# Predictions of a model fitted to DFT for known or invented materials (not calculations)

At the ML-r2SCAN with HSE06's shift level, melt-quenched amorphous silicon boron calcium oxynitride (Si0.71B0.2Ca0.09O0.589N0.814) (remark: a learned potential made the glass; this method failed a lab check) shows an estimated Tauc-plot optical bandgap of 4.91 eV.
At the ML-DFT (r2SCAN) level, K2Pt(IO3)6 in R-3, No. 148 shows a mh* of 8.1 m_0.